- Fm-3m YH2(111) on R-3m RbSmSe2(0001): ML-r2SCAN+rVV10 (remark: this method failed a lab check) work of separation 0.16 J/m²
- rhombohedral MoS2(0001) covered by 4H SiC(11-20): ML-r2SCAN+rVV10 (remark: this method failed a lab check) work of separation 0.46 J/m²
- trigonal AgScSe2(10-10) covered by cubic Nb(100): ML-r2SCAN+rVV10 (remark: this method failed a lab check) work of separation 2.34 J/m²
- orthorhombic Hf3AlN(010) covered by trigonal SiTe2(0001), fit 2: ML-r2SCAN+rVV10 (remark: this method failed a lab check) work of separation 3.26 J/m²
- Pbcn FeAl3Si2(001) on P4/mmm Ca3BN3(110): ML-r2SCAN+rVV10 (remark: this method failed a lab check) work of separation 1.90 J/m²
- Fm-3m Cu(111) on Fd-3m HfW2(111): ML-r2SCAN+rVV10 (remark: this method failed a lab check) work of separation 4.40 J/m²
- orthorhombic Y3TaO7(010) covered by cubic KMgF3(100): ML-r2SCAN+rVV10 (remark: this method failed a lab check) work of separation 1.06 J/m²
- orthorhombic Ba2ZnBi2(010) covered by orthorhombic CuSe2(101): ML-r2SCAN+rVV10 (remark: this method failed a lab check) work of separation 1.01 J/m²
- tetragonal CuGaS2(101) covered by cubic YAg(110): ML-r2SCAN+rVV10 (remark: this method failed a lab check) work of separation 1.99 J/m²
- monoclinic ZnAs2(010) covered by cubic PtSn2(111): ML-r2SCAN+rVV10 (remark: this method failed a lab check) work of separation 0.70 J/m²
- cubic ZnAl2O4(110) covered by cubic NbC(100): ML-r2SCAN+rVV10 (remark: this method failed a lab check) work of separation 1.38 J/m²
- hexagonal CdS(0001)A covered by monoclinic GdNbO4(22-1), fit 2: ML-r2SCAN+rVV10 (remark: this method failed a lab check) work of separation 0.93 J/m²
- cubic Mo3Ge(111) covered by tetragonal MoSi2(110): ML-r2SCAN+rVV10 (remark: this method failed a lab check) work of separation 4.47 J/m²
- P-3m1 TiS2(0001) on Pnma Ca2Sn(001): ML-r2SCAN+rVV10 (remark: this method failed a lab check) work of separation 1.41 J/m²
- rhombohedral Y2C(10-14) covered by cubic Au(100): ML-r2SCAN+rVV10 (remark: this method failed a lab check) work of separation 3.01 J/m²
- cubic LaPd3(100) covered by hexagonal Cr2AlC(10-10): ML-r2SCAN+rVV10 (remark: this method failed a lab check) work of separation 3.02 J/m²